Surrogate-model predictions

- Al2O3 (R-3c), molybdenum diffusing interstitially, corundum, q=+1: estimated HSE migration barrier 2.99 eV
- LaAlO3 (R-3c), hafnium diffusing interstitially, rhombohedral, q=+2: ML-predicted r²SCAN migration barrier 2.29 eV
- cubic GaAs, complex of interstitial cobalt and a missing arsenic atom: estimated HSE (remark: shallow levels aren't counted) transition level above valence band (+2/0) 0.36 eV
- ordered Hf0.5Zr0.5O2 (Pc), complex of lanthanum incorporated on the zirconium sublattice and calcium incorporated on the hafnium sublattice, compositionally ordered alloy: estimated HSE binding energy (positive if they attract) (Ca_Hf(0) + La_Zr(+1) → Ca_Hf–La_Zr(+1)) 0.8 eV
- bixbyite In2O3, complex of calcium incorporated on the indium sublattice and calcium incorporated on the indium sublattice: ML-estimated HSE binding energy (positive if they attract) (Fermi level at the host's own trapped hole's level) 0.96 eV
- zinc-blende ZnS (F-43m), As on Zn's site next to W on Zn's site: ML-estimated HSE (remark: shallow levels aren't counted) transition level above valence band (+3/+2) 1.06 eV
- baddeleyite (ZrO2), complex of tantalum incorporated on the zirconium sublattice and tin incorporated on the zirconium sublattice: estimated HSE binding energy (positive if they attract) (Fermi level at the conduction band's bottom) 0.12 eV
- 4H-SiC, complex of scandium incorporated on the carbon sublattice and gallium incorporated on the carbon sublattice: estimated HSE (remark: shallow levels aren't counted) transition level above valence band (+1/0) 1.21 eV